ML estimates for real and hypothetical materials (not simulated directly):

Crystal	Symmetry	Method	Result
BiInAl2S6	R3m	ML-HSE06+D3	estimated band gap with SOC 1.80 eV
Zr2Zn4Ni2Sn3Au4	Immm	ML-DFT-r2SCAN	R(633 nm) 57.1 %